Values estimated by a neural network for real and hypothetical materials:

With ML-r²SCAN, we obtain for La5NiTe3 (P63/mcm) a d ln μ/d ln V of the magnetic moment μ of 4.28.
With ML-r²SCAN+rVV10, we obtain for Br2NbS2 (C2/m) a specific heat capacity at constant volume c_V (T = 298 K) of 0.355 kJ/(kg K).
Calculations on Br12Fe3GeK3Tl (R3m) with ML-r²SCAN+rVV10 and r²SCAN yield a (e_31,f²/ε)_max of 0.07 GPa.
With ML-r²SCAN+rVV10 with HSE06 band edges, we obtain for YZn(110) deposited on BP(110) (remark: this method failed a lab check) a Schottky barrier height for holes of 0.73 eV.